# ML estimates for materials that may not exist

Sc2Lu3Cu [No. 166] | ML-DFT (r2SCAN) | localized surface plasmon resonance quality factor −ε_1/ε_2 at 633 nm: 0.16